Estimated by a model fitted to DFT

{"formula": "TiAl3(001) on ZnSiAs2(100)", "xc": "ML-r2SCAN+rVV10", "remark": "this method failed a lab check: work of separation", "work of separation [J/m²]": 2}
{"formula": "RbErS2(10-14) on AgInSe2(110)", "xc": "ML-r2SCAN+rVV10", "work of separation [J/m²]": 0.5}
{"formula": "NbGe2(0001) on TiSi(001)", "xc": "ML-r2SCAN+rVV10", "work of separation [J/m²]": 2.83}
{"formula": "Pd3Sn(111) on GaSe(0001) [P63/mmc]", "xc": "ML-r2SCAN+rVV10", "remark": "this method failed a lab check: work of separation", "work of separation [J/m²]": 0.67}
{"formula": "P6/mmm NbAu2(10-10) on F-43m BeS(111)A", "xc": "ML-r2SCAN+rVV10", "remark": "this method failed a lab check: work of separation", "work of separation [J/m²]": 2.06}
{"formula": "Co2MnSi(111) on Rh(100)", "xc": "ML-r2SCAN+rVV10", "work of separation [J/m²]": 4.96}
{"formula": "RuP2(010) on SiO2(101) [P41212]", "xc": "ML-r2SCAN+rVV10", "work of separation [J/m²]": 1.69}
{"formula": "ZrSi(001) on NiGe(011)", "xc": "ML-r2SCAN+rVV10", "work of separation [J/m²]": 2.64}